Surrogate-model predictions

According to surrogate r2SCAN+rVV10, a Fm-3m NdSb(100)/P6_3mc CdSe(10-10) stack (remark: this method failed a lab check: work of separation) has a work of separation of 0.6 J/m². At the surrogate r2SCAN+rVV10 level, Pm-3m NdB6(111) on Fm-3m LaH2(110) shows a work of separation of 1.26 J/m². According to surrogate r2SCAN+rVV10, an Ama2 Sr2SnS4(100)/R-3m GeSb2Te4(0001) stack has a work of separation of 0.27 J/m². According to surrogate r2SCAN+rVV10, Pca21 ZrO2(110) on Ia-3 Lu2O3(110) has a work of separation of 3.13 J/m². At the surrogate r2SCAN+rVV10 level, an Im-3m Ta(110)/Fd-3m ZnGa2O4(100) stack (remark: this method failed a lab check: work of separation) shows a work of separation of 3.7 J/m². According to surrogate r2SCAN+rVV10, BaO-terminated BaSnO3(001) with a Sb(0001) overlayer (remark: this method failed a lab check: a work of adhesion's change between two substrates) has a work of separation of 0.44 J/m². At the surrogate r2SCAN+rVV10 level, WSi2(001) with an Os(0001) overlayer (remark: this method has passed no lab check, and failed one on pairs that react) shows a work of separation of 4.66 J/m². According to surrogate r2SCAN+rVV10, a R-3m Ba3As2O8(0001)/P6_3/mmc K3P(0001) stack has a work of separation of 0.99 J/m². At the surrogate r2SCAN+rVV10 level, a Cmcm ScGe2(001)/Im-3m Fe(110) stack shows a work of separation of 3.18 J/m². At the surrogate r2SCAN+rVV10 level, a Pnma FeB(110)/I4_1/amd Sn(110) stack shows a work of separation of 1.75 J/m². According to surrogate r2SCAN+rVV10, a Cmcm NiB(010)/F-43m ScNiSb(110) stack (remark: this method failed a lab check: work of separation) has a work of separation of 2.31 J/m². At the surrogate r2SCAN+rVV10 level, a P6_3/mmc Sr(10-10)/P4_2/mnm RuIn3(001) stack (remark: this method failed a lab check: work of separation) shows a work of separation of 1.76 J/m². According to surrogate r2SCAN+rVV10, a C2/c Pd5B2(100)/P6_3/mmc PtSn(10-10) stack has a work of separation of 2.48 J/m². According to surrogate r2SCAN+rVV10, P4/nmm ZrS(001) on Fm-3m LaBi(100) has a work of separation of 0.54 J/m². At the surrogate r2SCAN+rVV10 level, R-3c LaCuO3(11-20) on P6/mmm AlB2(0001) shows a work of separation of 5.49 J/m². At the surrogate r2SCAN+rVV10 level, a P-42_1c Pd4S(110)/P6/mmm HfB2(11-20) stack shows a work of separation of 4.73 J/m². According to surrogate r2SCAN+rVV10, Pm-3m Ni3Ge(100) on P-421m BaS3(001) (remark: this method failed a lab check: work of separation) has a work of separation of 2.97 J/m². According to surrogate r2SCAN+rVV10, I4/mcm Ta2B(001) on Pm-3m ScPd3(100) has a work of separation of 4.85 J/m². According to surrogate r2SCAN+rVV10, a Pm-3m BaZrO3(110)/Cc Cu2SiS3(010) stack has a work of separation of 1.41 J/m². At the surrogate r2SCAN+rVV10 level, a P4/mmm TiAl(110)/Cmcm DyCl3(010) stack (remark: this method failed a lab check: work of separation) shows a work of separation of 0.49 J/m². At the surrogate r2SCAN+rVV10 level, Y2Si2O7(110) with a Rh(001) overlayer (remark: this method failed a lab check: a work of adhesion's change between two substrates) shows a work of separation of 1.34 J/m². At the surrogate r2SCAN+rVV10 level, a Fd-3m ZrW2(100)/R-3c LaAlO3(01-12) stack (remark: this method failed a lab check: work of separation) shows a work of separation of 2.84 J/m². At the surrogate r2SCAN+rVV10 level, an I-42m Cu2CdSnTe4(001)/Pnnm OsAs2(101) stack shows a work of separation of 1.31 J/m². At the surrogate r2SCAN+rVV10 level, Pnnm CrB4(001) on Fm-3m Ir(111) shows a work of separation of 5.13 J/m².